{"compound": "Au4CoO8", "space_group": "P-1", "method": "ML-r2SCAN+U", "average speed of sound [km s⁻¹]": 2.13}
{"compound": "K2Mo3Te4", "space_group": "Pm-3m", "method": "ML-DFT-r2SCAN", "average speed of sound [km s⁻¹]": 1.70}